Surrogate-model predictions

| crystal | method | remark | work of separation W_sep [J/m²] |
|---|---|---|---|
| film of Pm-3m SrHg(100) on Pm-3m ThRh3(100) | ML-estimated r²SCAN+rVV10 | - | 3.37 |
| film of Pnma TiSi(001) on P63/mmc Tc(10-11) | ML-estimated r²SCAN+rVV10 | - | 4.6 |
| film of P-3m1 Ag2F(01-11) on R32 Ni3Se2(11-20) | ML-estimated r²SCAN+rVV10 | - | 1.86 |
| I222 Ag2BaSnSe4(010) on Pnma BaBr2(001) | ML-estimated r²SCAN+rVV10 | - | 0.38 |
| film of Pm-3n Mo3Ge(110) on P2/c ZnWO4(010) | ML-estimated r²SCAN+rVV10 | this method failed a lab check: work of separation | 1.71 |
| film of C2/c Pd5B2(100) on I4/mcm Ta5Si3(110) | ML-estimated r²SCAN+rVV10 | - | 4.21 |
| film of P4/mmm BaNb4O6(001) on I4/mcm Ba3TiS5(001) | ML-estimated r²SCAN+rVV10 | this method failed a lab check: work of separation | 0.92 |
| film of Pnnm CrB4(100) on Pnnm FeAs2(001) | ML-estimated r²SCAN+rVV10 | this method failed a lab check: work of separation | 4.29 |
| Ni(001) on CoSi(110) (FeSi structure) | ML-estimated r²SCAN+rVV10 | this method has passed no lab check, and failed one on pairs that react | 4.18 |
| film of Pbcn V2C(111) on P6/mmm ThIr5(11-21) | ML-estimated r²SCAN+rVV10 | - | 4.95 |
| film of P42/mnm Ti2N(110) on Fm-3m ThN(111) | ML-estimated r²SCAN+rVV10 | - | 3.04 |
| Sr(111) on TiB(101) (FeB structure) | ML-estimated r²SCAN+rVV10 | this method has passed no lab check, and failed one on pairs that react | 2.01 |
| film of P63/mmc Ru(10-11) on F-43m BeS(100) | ML-estimated r²SCAN+rVV10 | this method failed a lab check: work of separation | 2.25 |
| film of Fm-3m Al(111) on Pm-3m ErMg(111) | ML-estimated r²SCAN+rVV10 | - | 2.33 |
| film of P-3m1 MgCl2(0001) on Fm-3m K2Pt(111) | ML-estimated r²SCAN+rVV10 | - | 0.18 |
| film of P63/mmc Mg(0001) on Fm-3m Ir(110) | ML-estimated r²SCAN+rVV10 | - | 4.21 |
| film of P63/mmc Tm(0001) on Pnnm RuAs2(010) | ML-estimated r²SCAN+rVV10 | this method failed a lab check: work of separation | 3.48 |
| film of I4/mmm WSi2(101) on Pm-3m Ni3Si(111) | ML-estimated r²SCAN+rVV10 | - | 4.12 |
| film of Cmcm ScGe2(021) on P63/mmc NiSb(10-11) | ML-estimated r²SCAN+rVV10 | - | 2.28 |
| film of Pm-3m CuAu3(110) on C2/m Pt3Si(10-1) | ML-estimated r²SCAN+rVV10 | - | 2.86 |
| film of Pm-3m YPt3(111) on Pnma K2SO4(100) | ML-estimated r²SCAN+rVV10 | this method failed a lab check: work of separation | 0.86 |
| I4/mmm NbGa3(101) on P63mc Ru7B3(10-10) | ML-estimated r²SCAN+rVV10 | - | 4.06 |
| I4/mmm SrGa4(112) on Immm Ti3B4(001) | ML-estimated r²SCAN+rVV10 | - | 2.59 |
| Pt3Sn(111) on WO3(−101) (monoclinic tungsten trioxide structure) | ML-estimated r²SCAN+rVV10 | this method failed a lab check: a work of adhesion's change between two substrates | 0.63 |
| film of P63/mmc PtSb(10-10) on P21212 Pd7Se4(110) | ML-estimated r²SCAN+rVV10 | - | 1.68 |
| film of Fm-3m Co(111) on Fm-3m CoO(100) | ML-estimated r²SCAN+rVV10 | this method failed a lab check: work of separation | 1.19 |
| film of P-3m1 Ta2C(10-10) on Fm-3m NaBr(100) | ML-estimated r²SCAN+rVV10 | this method failed a lab check: work of separation | 0.92 |
| film of I4/mmm VNi3(112) on R-3 BaSnF6(01-12) | ML-estimated r²SCAN+rVV10 | this method failed a lab check: work of separation | 0.79 |
| film of P6422 TaSi2(0001) on P43212 Cu2S(101) | ML-estimated r²SCAN+rVV10 | this method failed a lab check: work of separation | 2 |
| film of P63/mmc ScTe(10-10) on Fm-3m Co2FeSi(111) | ML-estimated r²SCAN+rVV10 | - | 2.12 |
| film of I4/mmm Pt2Si(101) on P6/mmm MgB2(10-10) | ML-estimated r²SCAN+rVV10 | - | 3.02 |
| Ce(111) on Al-ended Ta2AlC(0001) (211 MAX structure) | ML-estimated r²SCAN+rVV10 | this method has passed no lab check, and failed one on pairs that react | 2.8 |